# Learned estimates of DFT results for possibly hypothetical materials (not simulated directly)

We ran ML-r2SCAN on Au5Bi2 (space group C2/m, no. 12) and found that its T_lum (film thickness 10 nm) is 18.7 %.
When Ba3CaMoO6 (space group R-3c, no. 167) is calculated with ML-r2SCAN, the effective mass of electrons along the crystallographic c axis is 2.56 m_e.
When Cu5Ga (space group Cmmm, no. 65) is calculated with ML-r2SCAN, the absorptive part of the interband relative permittivity at 0.5 eV is 53.
We ran ML-r²SCAN shifted to the HSE06 gap on Ba(OH)F (space group Pmn21) and found that its theoretical maximum power conversion efficiency of a 0.5 μm thick solar cell from direct absorption is 0.0 %.
We ran ML-r²SCAN shifted to the HSE06 gap on K2CdCa2Se4 (space group C2/m, no. 12) and found that its 589 nm birefringence is 0.061.
When Ta5Ga5Mo2Ru4 (space group P4/mmm, no. 123) is calculated with ML-r2SCAN, the CIELAB lightness is 79.0.
When Bi2Au7Zn (space group P-43m, no. 215) is calculated with ML-r2SCAN, the lowest bare plasma energy over all polarisations is 4.32 eV.
When CaZn9CuRh2 (space group I4/mmm, no. 139) is calculated with ML-r2SCAN, the width of the hyperbolic frequency range is 0.000 eV.